Surrogate-model predictions

Crystal & Functional & Remark & Result \\
\hline
body-centered cubic Li(110) grown on Fe2P-type Pd₂Si(10-10) & surrogate r2SCAN+rVV10 & - & work per unit area to separate the interface into two free surfaces 2.4 J/m^2 \\
Fd-3m LaRu2(111) on I4/mcm CoSn2(100) & surrogate r2SCAN+rVV10 & - & work per unit area to separate the interface into two free surfaces 2.6 J/m^2 \\
P4/mbm Mo3B2(110) on Cmcm CaPtO3(001) & surrogate r2SCAN+rVV10 & this method failed a lab check: work of separation & work per unit area to separate the interface into two free surfaces 2.4 J/m^2 \\
orthorhombic SrSn(001) grown on hexagonal BN(0001) & surrogate r2SCAN+rVV10 & this method failed a lab check: work of separation & work per unit area to separate the interface into two free surfaces 0.3 J/m^2 \\
D03 Fe₃Si(111) grown on B1 CdO(100) & surrogate r2SCAN+rVV10 & this method failed a lab check: work of separation & work per unit area to separate the interface into two free surfaces 2.6 J/m^2 \\
P4/mbm RbAlF4(001) on Fm-3m NaI(100) & surrogate r2SCAN+rVV10 & - & work per unit area to separate the interface into two free surfaces 0.1 J/m^2 \\
R-3 CrCl3(0001) on Pnnm FeAs2(010) & surrogate r2SCAN+rVV10 & - & work per unit area to separate the interface into two free surfaces 0.3 J/m^2 \\
Pm-3m ErMg(100) on P-3m1 SrMg2As2(0001) & surrogate r2SCAN+rVV10 & this method failed a lab check: work of separation & work per unit area to separate the interface into two free surfaces 1.5 J/m^2 \\
orthorhombic FeAl₃Si₂(110) grown on hexagonal NbAu₂(10-10) & surrogate r2SCAN+rVV10 & - & work per unit area to separate the interface into two free surfaces 4.2 J/m^2 \\
hexagonal VP(10-10) grown on NaCl-type TbN(100) & surrogate r2SCAN+rVV10 & this method failed a lab check: work of separation & work per unit area to separate the interface into two free surfaces 1.4 J/m^2 \\
monoclinic TaAs₂(20-1) grown on orthorhombic ZrGe₂(010) & surrogate r2SCAN+rVV10 & - & work per unit area to separate the interface into two free surfaces 2.4 J/m^2 \\
cubic LaSn₃(100) grown on orthorhombic Ti₉Se₂(010) & surrogate r2SCAN+rVV10 & - & work per unit area to separate the interface into two free surfaces 1.9 J/m^2 \\
cubic AlP(110) grown on rhombohedral CsICl₂(01-12) & surrogate r2SCAN+rVV10 & - & work per unit area to separate the interface into two free surfaces 0.9 J/m^2 \\
Ga(010) coating on Pt-terminated delafossite-type PtCoO₂(0001) & surrogate r2SCAN+rVV10 & this method has passed no lab check, and failed one on pairs that react & reversible work per unit area to separate the interface into two free surfaces 4.5 J/m^2 \\
monoclinic TaSe₃(001) grown on hexagonal PdTe(10-10) & surrogate r2SCAN+rVV10 & - & work per unit area to separate the interface into two free surfaces 0.4 J/m^2 \\
rhombohedral Ag₃AsSe₃(11-20) grown on orthorhombic Ba₂ZnBi₂(011) & surrogate r2SCAN+rVV10 & - & work per unit area to separate the interface into two free surfaces 1.1 J/m^2 \\